Zn3In9Pd21Au26(111) surface (space group C2/m) | ML-r²SCAN | surface energy γ 1.14 J/m²
interface of In0.6875Ga0.3125As0.125P0.875 with GaAs grown on Ge(001) | ML-HSE06 + SOC (remark: this method failed a lab check) | conduction band step from In0.6875Ga0.3125As0.125P0.875 to GaAs 0.06 eV